Formula; Symmetry; Case; Functional; Remark; Result
triclinic Zr₇IrO₁₆; P1; -; ML-HSE; -; predicted bandgap energy 2.04 eV
tetragonal Be₂PdSe₂S; P4̄m2; -; ML-r2SCAN+rVV10; -; static k value 9.5
F4̄3m SiC(110)/P6₃mc InN(112̄0) interface; -; -; ML-r2SCAN+rVV10; this method failed a lab check; work of separation per unit area 2.59 J/m²
monoclinic MnAl₃Cr₄BiRu; Cm; -; ML-HSE; -; predicted bandgap energy 0.00 eV
amorphous SiO2/HfO2 with an oxide layer of 75% Mg and 25% Na; -; -; ML-r²SCAN; "a learned potential made the glass; this method failed a lab check; the HfO2 is largely crystalline"; Vth change -0.754 V
R3̄m Bi₃Se₄(0001)/Pnma SrCaGe(001) interface; -; -; ML-r2SCAN+rVV10; this method failed a lab check; work of separation per unit area 1.31 J/m²
NaPbF3; R3c; -; ML-r²SCAN; -; static k value 14.8
tetragonal Sc₂GeS; I4mm; -; ML-GGA-PBEsol; -; room-temperature resistivity 27.6 uOhm cm
Sn2SiS4; Cm; (10-1) surface; ML-r2SCAN+rVV10; -; VBM depth below vacuum 5.33 eV
orthorhombic CaMgSe₂; Pmn2₁; -; ML-r2SCAN+rVV10; -; K_0 53 GPa
Si/Al₀.₂₅Ga₀.₇₅As heterojunction on a (001) Ge substrate; -; -; ML-HSE06+SOC; this method failed a lab check; E_c(second layer) - E_c(first layer) 0.81 eV
orthorhombic SrZr₃Si₂; Cmcm; -; ML-r²SCAN; -; predicted bandgap energy 0.00 eV